BaY2Mo4O16 in C2/c | ML-r²SCAN and HSE06 | strongest infrared line's intensity 3019 km/mol
NaTlO in C2/m | ML-r²SCAN | strongest infrared line's intensity 528 km/mol
erbium orthoborate in C2/c | ML-r²SCAN | strongest infrared line's intensity 829 km/mol
Sc6Fe3Cu3O16 in P21/c | ML-r²SCAN+U and HSE06 | strongest infrared line's intensity 3504 km/mol